Read every value below as a machine-learned estimate of what the stated method would give, not as a calculation or measurement. Some random noise has been added.

The pair binding energy (energy of the isolated neutral defects minus that of the neutral pair) for one Re atom in place of a host Si atom with the Hf_Si substitutional defect as its nearest neighbour in silicon, according to ML-predicted HSE06, is 2.2 eV.
When a pair of adjacent defects in SiGe comprising Sc occupying one Ge site and Ba at a site normally held by Ge is treated with ML-predicted HSE06, the pair binding energy (energy of the isolated neutral defects minus that of the neutral pair) is about 2.2 eV.
For Sb(0001) on Mo-ended Mo3Si(001) (A15 structure) with Zr at 1.17 monolayer coverage between them (remark: not checked against measurements), we find the ML-predicted r2SCAN relaxed separation work to be 2.7 J/m².
The table lists the ML-predicted HSE06 neutral-pair binding energy (positive when the pair is more stable than its separate neutral parts) for a pair of adjacent defects in SnO2 comprising the S-on-O substitution and the Zn_i defect as 0.65 eV.
Note on W2C(111) (ζ-Fe2N structure) covered first with 1.2e15 atoms/cm² of H and then with Sb(0001) (remark: not checked against measurements): work of separation after relaxation with ML-predicted r2SCAN is 0.1 J/m².
The ML-predicted r2SCAN data give the work of adhesion (energy per area to part the interface into relaxed surfaces, leaving the impurity where the energy is lower) for the Cu(111)/Ta-ended Ta2N(0001) (ε-Fe2N structure) junction incorporating 5.5 Mn atoms per square nanometre (remark: not checked against measurements) as 3.1 J/m2.
For the neutral binding energy (referenced to the two isolated neutral defects, positive if pairing is favoured) for the nearest-neighbour configuration of one H atom in an interstitial position and the As_Ge substitutional defect in germanium, the ML-predicted HSE06 value is about 0.7 eV.
Checked the ML-predicted HSE06 pair dissociation energy (energy needed to split the neutral pair into isolated neutral defects) for the B_i defect and Bi substituting for O on neighbouring sites in rutile TiO2 and got 0.23 eV.
When a film of W(110) on anti-CdI2-type Nb2C(0001) with O at 10.6 atoms per nm² at the interface (remark: this method has passed no lab check, and failed one on pairs that react) is treated with ML-predicted r2SCAN+rVV10, the relaxed work of adhesion is about 2.0 J/m².
ML-predicted r2SCAN+rVV10 puts the film-substrate work of separation (including relaxation, with the impurity remaining on the surface where it is more stable) for the In(101)/BaF2(111) (fluorite structure) boundary decorated with 9.1 F atoms per square nanometre (remark: this method failed a lab check: a work of adhesion's change between two substrates) at about 0.9 J/m².
For Hf-ended HfB2(0001) (aluminium diboride structure) coated with Hf(0001), with 8.4e14 atoms/cm² of Mn at the boundary (remark: this method has passed no lab check, and failed one on pairs that react), the ML-predicted r2SCAN+rVV10 relaxed work of separation (cost per unit area of detaching the film, with the impurity on the more favourable face) is 4.4 J/m2.
The ML-predicted r2SCAN data give the interfacial segregation energy (energy at the preferred interface site, taking the semiconductor interior as zero) for Cl at an interstitial site located at the Si(111)/YGe boundary (remark: an idealized interface) as -4.5 eV.
In the case of the defect in Ge made by adding one Cu atom in an interstitial position to a single Ga3V defect, the incremental binding energy (separate cluster and interstitial minus the combined complex, all neutral) from ML-predicted HSE06 is about 2.56 eV.
In the case of the Cl interstitial with Sb occupying one O site as its nearest neighbour in GeO2 (P42/mnm) (remark: all defects neutral), the binding energy from ML-predicted HSE06 is 1.88 eV.
Note that the ML-predicted HSE06 pairwise binding energy for an interstitial O atom and a single Ti interstitial side by side in GeO2 (P3121) (remark: all defects neutral) is 4.3 eV.
With the ML-predicted HSE06 functional, the binding energy for the first-neighbour pair formed by the La_Zn substitutional defect and Cl at a site normally held by Se in zinc-blende ZnSe (remark: all defects neutral) works out to about 0.7 eV.
